crystal  space group  functional  remark  highest-frequency Γ mode without LO–TO splitting [cm^-1]
BaV2O4  P21/m  ML-r²SCAN+U  without LO-TO splitting  625
Heusler Ni2TiIn  -  ML-r2SCAN  without LO-TO splitting  223